Values estimated by a neural network (not first-principles results)

Task: estimate the ML-r2SCAN meta-GGA result for a single gallium impurity atom in hexagonal Ti (titanium) (P6$_{3}$/mmc).
Answer: solution enthalpy referenced to the pure solute element -1.15 eV

Q: What does ML-r2SCAN meta-GGA give for the (103) surface of Mn5Co6As (Immm)?
A: The surface energy σ is 2.19 J/m2.

Task: estimate the ML-r2SCAN meta-GGA result for SrGaO (R-3m).
Answer: unscreened plasma frequency 1.27 eV

Q: What does ML-r2SCAN+rVV10 give for monoclinic Hg$_{7}$Sn$_{8}$CdSb$_{12}$P$_{4}$ (C2)?
A: The unscreened plasma frequency is 0.67 eV.

Task: estimate the ML-r2SCAN meta-GGA result for La2Ir5Zn5 (Cmmm).
Answer: heat of formation -0.51 eV per atom

Q: What does ML-r2SCAN meta-GGA give for hexagonal Sb$_{14}$Ru$_{3}$Rh$_{3}$ (P-62c)?
A: The shear modulus G is 67 GPa.

Q: What does ML-r2SCAN meta-GGA give for Ti3Ni4Be7Si (Immm)?
A: The heat of formation is -0.43 eV per atom.

Task: estimate the ML-r2SCAN with HSE06's shift result for a-In$_{17}$Sn$_{7}$Se$_{76}$ (remark: a learned potential made the glass; this method failed a lab check).
Answer: predicted Tauc optical gap 1.16 eV

Task: estimate the ML-r2SCAN+rVV10 result for bilayer Sr$_{2}$FeO$_{3}$Br (remark: this method failed a lab check).
Answer: work of adhesion 0.324 J/m2

Q: What does ML-r2SCAN meta-GGA give for a dilute Y solute in Ru (P63/mmc)?
A: The solution enthalpy referenced to the pure solute element is 1.63 eV.

Task: estimate the ML-DFT (PBEsol) result for hexagonal Ag$_{12}$Fe$_{2}$Sc$_{12}$S$_{13}$ (P6$_{3}$/m).
Answer: incompressibility 93 GPa

Task: estimate the ML-r2SCAN meta-GGA result for the (0001) surface of hexagonal Sn$_{3}$CuHf$_{5}$ (P6$_{3}$/mcm).
Answer: surface energy σ 1.69 J/m2

Task: estimate the ML-r2SCAN meta-GGA result for Cu$_{88}$B$_{5}$P$_{7}$ metallic glass (remark: a learned potential made the glass).
Answer: formation energy per atom 0.07 eV per atom

Q: What does ML-r2SCAN+rVV10 give for the Sn (101)–1L PtTe$_{2}$ interface?
A: The unrelaxed interfacial cleavage energy is 0.53 J/m2.

Task: estimate the ML-HSE06 + spin-orbit coupling result for the interface of In$_{0.4375}$Ga$_{0.5625}$As with Al$_{0.0625}$Ga$_{0.9375}$As$_{0.625}$Sb$_{0.375}$, strained to InP (001) (remark: this method failed a lab check).
Answer: CBO (Al$_{0.0625}$Ga$_{0.9375}$As$_{0.625}$Sb$_{0.375}$ − In$_{0.4375}$Ga$_{0.5625}$As) 0.39 eV

Q: What does ML-r2SCAN with hybrid band edges give for the amorphous Be$_{0.8}$Nb$_{0.2}$O$_{1.11}$N$_{0.12}$/4H-SiC interface (remark: a learned potential made the glass; this method failed a lab check)?
A: The CBO (barrier for electrons) is 0.20 eV.